Estimated by a model fitted to DFT

- rutile SnO2, complex of a Cu interstitial defect and N replacing O: ML-predicted hybrid DFT (HSE06) binding energy of the complex for N_O[2+] + Cu_i[2+] → (N_O–Cu_i)[4+] (positive = bound) -0.61 eV
- diamond cubic Si (Fd-3m), Se on Si's site next to interstitial Cr: ML-estimated hybrid DFT (HSE06) binding energy of the complex for Se_Si[+] + Cr_i[+] → (Se_Si–Cr_i)[2+] (positive = bound) 0.2 eV
- wurtzite ZnO (P63mc), La on Zn's site next to Mn on Zn's site: ML-predicted hybrid DFT (HSE06) binding energy of the complex for neutral pair from neutral constituents (positive = bound) 0.18 eV
- HfZrO4 (Pc, #7), complex of a Na interstitial defect and Cu replacing Hf, modeled as an ordered alloy: surrogate hybrid DFT (HSE06) binding energy of the complex for neutral pair from neutral constituents (positive = bound) 5.44 eV
- BN (P63/mmc), Cd migration by the interstitial mechanism, hexagonal, charge 0: ML-hybrid DFT (HSE06) migration barrier 0.08 eV
- ferroelectric orthorhombic HfO2, complex of S replacing O and Al replacing Hf: ML-hybrid DFT (HSE06) binding energy of the complex for Al_Hf[-] + S_O[6+] → (Al_Hf–S_O)[5+] (positive = bound) 3.65 eV
- α-Al2O3 (R-3c, #167), complex of a Cu interstitial defect and Be replacing Al: ML-estimated hybrid DFT (HSE06) binding energy of the complex for Be_Al[-] + Cu_i[2+] → (Be_Al–Cu_i)[+] (positive = bound) 1.73 eV
- low quartz (SiO2), complex of a Be interstitial defect and As replacing Si: estimated hybrid DFT (HSE06) (remark: shallow levels aren't counted) transition level ε(3+/+) measured from the VBM 1.19 eV
- LiTaO3 (R3c), As migration by the interstitial mechanism, rhombohedral, charge -1: surrogate DFT (r2SCAN) migration barrier 0.67 eV
- ceria (CeO2) (Fm-3m), F on O's site next to Li on Ce's site: estimated hybrid DFT (HSE06) binding energy of the complex for neutral pair from neutral constituents (positive = bound) 3.17 eV
- zinc-blende ZnS (F-43m), Na on Zn's site next to Y on Zn's site: ML-hybrid DFT (HSE06) binding energy of the complex for Na_Zn[-] + Y_Zn[+] → (Na_Zn–Y_Zn)[0] (positive = bound) 0.45 eV
- hafnon (HfSiO4), complex of Mg replacing Si and In replacing Si: ML-predicted hybrid DFT (HSE06) (remark: shallow levels aren't counted) transition level ε(-/2-) measured from the VBM 2.02 eV
- romarchite (SnO), complex of Zn replacing Sn and K replacing Sn: estimated hybrid DFT (HSE06) binding energy of the complex for Fermi energy at the conduction band edge (positive = bound) -0.09 eV
- Si2N2O (Cmc21), Ru migration by the interstitial mechanism, orthorhombic, charge +2: ML-estimated DFT (r2SCAN) migration barrier 0.88 eV
- monoclinic ZrO2 (P21/c, #14), complex of In replacing Zr and Ge replacing Zr: ML-predicted hybrid DFT (HSE06) binding energy of the complex for Ge_Zr[0] + In_Zr[0] → (Ge_Zr–In_Zr)[0] (positive = bound) 0.47 eV
- zinc-blende SiGe, complex of a Cu interstitial defect and Pd replacing Ge, modeled as an ordered alloy: surrogate hybrid DFT (HSE06) binding energy of the complex for Pd_Ge[0] + Cu_i[+] → (Pd_Ge–Cu_i)[+] (positive = bound) 0.53 eV